Formula & Method & Remark & Electron injection barrier [eV] \\
\hline
film of α-Al(111) on rhombohedral CaCO₃(101̄1) & ML-r2SCAN+rVV10 with HSE06 band edges & this method failed a lab check & 2.68 \\
film of cubic TiN(100) on orthorhombic Y₃GaO₆(110) & ML-r2SCAN+rVV10 with HSE06 band edges & this method failed a lab check & 1.24 \\
film of cubic YZn(110) on monoclinic V₂O₅(001) & ML-r2SCAN+rVV10 with HSE06 band edges & this method failed a lab check & 0.24 \\
film of rhombohedral PdCoO₂(0001) on cubic Si(111) & ML-r2SCAN+rVV10 with HSE06 band edges & this method failed a lab check & 0.51 \\
film of fcc Rh(100) on hexagonal BaAgP(101̄0) & ML-r2SCAN+rVV10 with HSE06 band edges & this method failed a lab check & 0.79 \\
film of face-centered cubic Ag(110) on HfSiTe₄(001) [I4₁/a] & ML-r2SCAN+rVV10 with HSE06 band edges & this method failed a lab check & 0.21 \\
film of tetragonal CoPt(001) on cubic CaS(100) & ML-r2SCAN+rVV10 with HSE06 band edges & this method failed a lab check & 0.93 \\
film of fcc Cu(111) on monoclinic InNbO₄(110) & ML-r2SCAN+rVV10 with HSE06 band edges & this method failed a lab check & 1.47 \\
R-3c Ti2O3(01-12) on I-42d CuAlTe2(001) & ML-r2SCAN+rVV10 with HSE06 band edges & this method failed a lab check & 1.18 \\
film of hexagonal Ti(101̄0) on rock-salt CdO(100), fit 2 & ML-r2SCAN+rVV10 with HSE06 band edges & this method failed a lab check & -1.07 \\
P-31c Ti6O(0001) on I-42d ZnGeP2(110) & ML-r2SCAN+rVV10 with HSE06 band edges & this method failed a lab check & 0.95 \\
film of tetragonal TiH₂(101) on cubic GaN(110) & ML-r2SCAN+rVV10 with HSE06 band edges & this method failed a lab check & 0.72 \\
film of rock-salt ThP(100) on orthorhombic AlInN₂(100) [wurtzite (11-20)] & ML-r2SCAN+rVV10 with HSE06 band edges & this method failed a lab check & 0.47 \\
film of rutile IrO₂(110) on trigonal Ge₂Sb₂Te₅(0001) & ML-r2SCAN+rVV10 with HSE06 band edges & this method failed a lab check & 0.20 \\
film of hexagonal Co(0001) on rhombohedral KNdTe₂(101̄4) & ML-r2SCAN+rVV10 with HSE06 band edges & this method failed a lab check; 4f levels left out & 0.38 \\
film of tetragonal Mn₂Au(001) on SnSe(010) [Cmcm] & ML-r2SCAN+rVV10 with HSE06 band edges & this method failed a lab check & -0.02 \\
film of bcc Na(111) on tetragonal TeO₂(101) & ML-r2SCAN+rVV10 with HSE06 band edges & this method failed a lab check & 0.97 \\
film of cubic LaMg₂(111) on rhombohedral Bi₂Te₂Se(0001), fit 2 & ML-r2SCAN+rVV10 with HSE06 band edges & this method failed a lab check & -0.66 \\
film of α-Al(110) on X₁-La₂SiO₅(101̄) & ML-r2SCAN+rVV10 with HSE06 band edges & this method failed a lab check & 1.88 \\
film of B2 HoRh(111) on rhombohedral CaPdF₆(011̄2) & ML-r2SCAN+rVV10 with HSE06 band edges & this method failed a lab check; 4f levels left out & 0.83 \\
film of cubic HfW₂(110) on rhombohedral Ga₂O₃(0001) & ML-r2SCAN+rVV10 with HSE06 band edges & this method failed a lab check & 0.53 \\
Fm-3m Ir(100) on F-43m SiC(110) & ML-r2SCAN+rVV10 with HSE06 band edges & this method failed a lab check & 0.84 \\
film of rhombohedral SrSn₂As₂(0001) on hexagonal MnTe(0001) & ML-r2SCAN+rVV10 with HSE06 band edges & this method failed a lab check & 0.14 \\
film of fcc Ni(110) on monazite-type LaVO₄(001) & ML-r2SCAN+rVV10 with HSE06 band edges & this method failed a lab check & 0.89 \\
film of hexagonal Co(0001) on fluorite ThO₂(111) & ML-r2SCAN+rVV10 with HSE06 band edges & this method failed a lab check & 2.31 \\
Pm-3m ScAl3(111) on P63/mmc BaNiO3(10-10) & ML-r2SCAN+rVV10 with HSE06 band edges & this method failed a lab check & 0.58 \\
film of fcc Pd(110) on rhombohedral GeSb₂Te₄(0001) & ML-r2SCAN+rVV10 with HSE06 band edges & this method failed a lab check & 0.18 \\
I4/mcm Ta2Ni(110) on P4mm PbTiO3(100) & ML-r2SCAN+rVV10 with HSE06 band edges & this method failed a lab check & 0.27 \\
film of orthorhombic NiSi(111) on fluorite-type RaF₂(111) & ML-r2SCAN+rVV10 with HSE06 band edges & this method failed a lab check & 2.57 \\
Pnnm NiSb2(110) on Amm2 BaTiO3(010) & ML-r2SCAN+rVV10 with HSE06 band edges & this method failed a lab check & 0.31 \\
film of monoclinic CuAl(001) on tetragonal InGaSb₂(001) [zincblende (100)] & ML-r2SCAN+rVV10 with HSE06 band edges & this method failed a lab check & 0.09 \\
film of CaCu5-type ThIr₅(0001) on hexagonal CdS(0001)A, fit 3 & ML-r2SCAN+rVV10 with HSE06 band edges & this method failed a lab check & 0.34 \\